{"compound": "Pd3B contact on InAlAs2 (001)", "method": "ML-r2SCAN with HSE06 band edges", "remark": "this method failed a lab check", "n-SBH [eV]": 0.7}